Throughout this document, values are a machine-learned model's estimates of what the named functional would produce, not calculations or measurements. Some random noise has been added.

Modelling the defect in silicon made by adding one Li atom in an interstitial position to a vacancy decorated with three C on adjacent substitutional sites with ML-HSE06, one finds that the trapping energy (energy released when the neutral cluster binds one more neutral interstitial) is about 3.0 eV.
If you need the binding energy for the Ca_Ge substitutional defect as a nearest neighbour of the Nb_Si substitutional defect in SiGe, ordered as zinc blende (the real alloy is random) (remark: all defects neutral), ML-HSE06 gives 3.2 eV.
Q: What is the ML-r2SCAN film-substrate work of separation (including relaxation, with the impurity remaining on the surface where it is more stable) for the RuAl(110)/NaCl(110) (rock salt structure) stack with 0.83 ML of O between the layers (remark: not checked against measurements)? A: about 0.29 J/m².
For one Mo atom in place of a host Ge atom and vanadium on the Ge sublattice on neighbouring sites in germanium, the binding energy (drop in energy from two distant neutral defects to one neutral pair) expected from ML-HSE06 is about 1.9 eV.
For a system consisting of an overlayer of TiAl(101) on Ti-ended Ti5Si3(0001) (Mn5Si3 structure) with P at a coverage of 0.64 ML at the buried interface (remark: this method has passed no lab check, and failed one on pairs that react), the ML-r2SCAN+rVV10 relaxed work of separation is 3.1 J/m2.
The short answer is that the ML-r2SCAN+rVV10 relaxed separation work (lower of the values for leaving the impurity on the film or on the substrate) for the Cu(111)/MoO2(-101) (tugarinovite structure) boundary decorated with Si at an areal density of 3.7 nm^-2 (remark: this method has passed no lab check, and failed one on pairs that react) is 1.2 J/m².
Method: ML-HSE06; property: pairing energy (isolated neutral defects minus neutral pair, positive if bound); structure: Ni on the Si sublattice as a nearest neighbour of Fe at a site normally held by Ge in SiGe, ordered as zinc blende (the real alloy is random); value: 0.5 eV.
ML-r2SCAN interface segregation energy for one Mo atom in an interstitial position located at the Si(001)/amorphous Ta0.7Ga0.3O2.2 boundary (remark: an idealized interface; a learned potential made the glass): -0.52 eV.
With exchange and correlation described by ML-r2SCAN, the interface segregation energy (lowest-energy interface site minus semiconductor bulk site) for the Rh2Ge (Co2Si type)/Si(001) heterointerface hosting C substituting for Si (remark: an idealized interface) is -0.5 eV.
Estimated total neutral-cluster binding energy for a monovacancy with two Al and two In substituted in its first shell in Si (ML-HSE06): 5.5 eV.
ML-r2SCAN+rVV10 predicts the relaxed work of separation (cost per unit area of detaching the film, with the impurity on the more favourable face) for HfGeO4(001) (scheelite structure) coated with Sn(100), with B impurities at 1.2e15 cm⁻² at the boundary (remark: this method failed a lab check: a work of adhesion's change between two substrates) to be 0.5 J/m².
ML-r2SCAN+rVV10 predicts the relaxed separation energy per unit area for the Au(001)/LiYF4(112) (scheelite structure) interface with an amount of F equivalent to 1 ML (remark: this method failed a lab check: a work of adhesion's change between two substrates) to be 0.70 J/m².
ML-HSE06 puts the pairwise binding energy for germanium containing a single Li atom replacing Ge and one W atom in an interstitial position as nearest neighbours (remark: all defects neutral) at 2.4 eV.
The work of separation for the Sb(0001)/LaGaO3(120) (orthorhombic perovskite structure) boundary decorated with N at 0.60 monolayer coverage (remark: this method failed a lab check: a work of adhesion's change between two substrates), according to ML-r2SCAN+rVV10, is 0.28 J/m².
[ML-HSE06] The interstitial trapping energy (energy before capture minus energy after, neutral charge states throughout) for the complex formed when interstitial W joins a monovacancy with two Te substituted in its first shell in silicon is about 2.3 eV.
ML-r2SCAN predicts the relaxed work of separation (cost per unit area of detaching the film, with the impurity on the more favourable face) for a layer of Ir(111) on a substrate of Ta2C(0001) (anti-CdI2 structure) with 1.7e14 S atoms per square centimetre sandwiched between them (remark: not checked against measurements) to be 4.2 J/m2.
ML-HSE06 | silicon containing an extra Au atom between lattice sites and a substitutional Sn atom as nearest neighbours | binding energy (separated minus paired, all defects neutral) | 0.0 eV
This section concerns Ga(010) on corundum-type Al2O3(01-12) with 9.2 atoms/nm² of N between them (remark: not checked against measurements), whose relaxed work of adhesion in ML-r2SCAN is 1.56 J/m².
